Estimates, from a fitted model

Table. ML-estimated transverse sound speed [m/s].
BeSnSb$_{2}$ = 2389
SnBTe$_{3}$ = 1551
Yb2Si = 1929
Al2Se3O12 = 3235
TeSb$_{2}$O$_{6}$ = 2460
Al2.1Ga5Bi0.9S12 = 2457
HfCuFe = 2414
dichromium carbide (Cr$_{2}$C) (Pbcn) = 4284
CdCu$_{3}$Pt$_{3}$O$_{7}$ = 2153
SrGaSb = 2185
Sr0.42Ni4Sb8.77Sn3.23 = 2398
LaV$_{0.12}$Cr$_{0.88}$Sb$_{3}$ = 2107
CaEu$_{3}$Cl$_{8}$ = 2003
ZnSiSb2 = 2547
In$_{0.3}$Al$_{0.7}$As = 2884
FeMn$_{0.05}$Se = 1901